| crystal | symmetry | method | remark | result |
|---|---|---|---|---|
| Tl2GaS2 | P-1 | ML-r²SCANh | without LO-TO splitting | ω_max(Γ) 353 cm-1 |
| film of La₅Si₃ on c-BN (001) | - | ML-r²SCAN with HSE06 band edges | this method failed a lab check | φ_Bn 3.41 eV |
| film of thallium (0001) on strontium orthotitanate (001) (K2NiF4 type) | - | ML-r²SCAN+rVV10 with HSE06 band edges | - | φ_Bn 0.93 eV |
| Ge1 N4 Sr4 | #15 | ML-DFT-r2SCAN | - | optical dielectric constant calculated with r2SCAN 5.64 |